- amorphous Si81Hf19 oxide: ML-r2SCAN+rVV10 (remark: a learned potential made the glass) modulus of elasticity 69 GPa
- a-Y₀.₅₁Ta₀.₄₂Al₀.₀₇Ox: ML-r2SCAN+rVV10 (remark: a learned potential made the glass) modulus of elasticity 109 GPa
- amorphous Si47Sr36Al17 oxide: ML-r2SCAN+rVV10 (remark: a learned potential made the glass) modulus of elasticity 67 GPa
- a-Si-Al-O-N (cation ratio Si:Al = 73:27, N/(N+O) = 0.44): ML-r2SCAN+rVV10 (remark: a learned potential made the glass) modulus of elasticity 162 GPa
- amorphous Hf92W8 oxynitride with 35% N: ML-r2SCAN+rVV10 (remark: a learned potential made the glass) modulus of elasticity 158 GPa
- a-C:H (31 at.% H, density 2.521 g/cm³): ML-r2SCAN+rVV10 (remark: a learned potential made the glass) modulus of elasticity 405 GPa
- a-Si-Al-Ca-O-N (cation ratio Si:Al:Ca = 63:32:5, N/(N+O) = 0.58): ML-r2SCAN+rVV10 (remark: a learned potential made the glass) modulus of elasticity 180 GPa
- a-B₀.₄₂₆C₀.₅₇₄:H (32 at.% H, density 2.007 g/cm³): ML-r2SCAN+rVV10 (remark: a learned potential made the glass) modulus of elasticity 182 GPa
- a-As–Sb–Te (60 at.% As, 7 at.% Sb and 33 at.% Te): ML-r2SCAN+rVV10 (remark: a learned potential made the glass) modulus of elasticity 23.3 GPa
- a-HfYNbZrOx (Hf:Y:Nb:Zr = 79:10:8:3): ML-r2SCAN+rVV10 (remark: a learned potential made the glass) modulus of elasticity 142 GPa
- a-Si-Al-Ba-O-N (cation ratio Si:Al:Ba = 80:16:4, N/(N+O) = 0.69): ML-r2SCAN+rVV10 (remark: a learned potential made the glass) modulus of elasticity 184 GPa
- Fe–Ni–B amorphous alloy (72 at.% Fe, 12 at.% Ni and 16 at.% B): ML-r²SCAN (remark: a learned potential made the glass; the modulus is about 15% above a fully relaxed glass's) modulus of elasticity 161 GPa
- amorphous Fe87P9Si4: ML-r²SCAN (remark: a learned potential made the glass; the modulus is about 15% above a fully relaxed glass's) modulus of elasticity 147 GPa
- a-Si-Y-O-N (cation ratio Si:Y = 94:6, N/(N+O) = 0.7): ML-r2SCAN+rVV10 (remark: a learned potential made the glass) modulus of elasticity 196 GPa
- amorphous La79Hf21 oxynitride with 6% N: ML-r2SCAN+rVV10 (remark: a learned potential made the glass) modulus of elasticity 86 GPa
- amorphous Si74Zn26 oxide: ML-r2SCAN+rVV10 (remark: a learned potential made the glass) modulus of elasticity 61 GPa
- a-In–Ge–Te (6 at.% In, 22 at.% Ge and 72 at.% Te): ML-r2SCAN+rVV10 (remark: a learned potential made the glass) modulus of elasticity 21.4 GPa
- titanium-iron-boron amorphous alloy (50 at.% Ti, 25 at.% Fe and 25 at.% B): ML-r²SCAN (remark: a learned potential made the glass; the modulus is about 15% above a fully relaxed glass's) modulus of elasticity 148 GPa
- a-TiBiOx (Ti:Bi = 78:22): ML-r2SCAN+rVV10 (remark: a learned potential made the glass) modulus of elasticity 102 GPa
- a-Ti₀.₅₅Pb₀.₂₃Bi₀.₂₂Ox: ML-r2SCAN+rVV10 (remark: a learned potential made the glass) modulus of elasticity 66 GPa
- a-Bi–N (64 at.% Bi and 36 at.% N): ML-r²SCAN (remark: a learned potential made the glass; the modulus is about 15% above a fully relaxed glass's) modulus of elasticity 32.9 GPa
- amorphous hafnium silicon tin oxide (Si/(Hf+Si+Sn) = 0.29, Sn/(Hf+Si+Sn) = 0.27): ML-r2SCAN+rVV10 (remark: a learned potential made the glass) modulus of elasticity 109 GPa
- amorphous P86Cr14 at 2.431 g/cm³: ML-r2SCAN+rVV10 (remark: a learned potential made the glass) modulus of elasticity 91 GPa
- a-TaZrGaOx (Ta:Zr:Ga = 90:6:4): ML-r2SCAN+rVV10 (remark: a learned potential made the glass) modulus of elasticity 92 GPa